crystal	theory	remark	work of separation [J/m^2]
Ir(001) on ZrN(110) (rock salt structure)	ML-r2SCAN+rVV10	this method failed a lab check	4.54
ZrSi (210) (FeB structure) covered by Cu (001)	ML-r2SCAN+rVV10	this method failed a lab check	2.99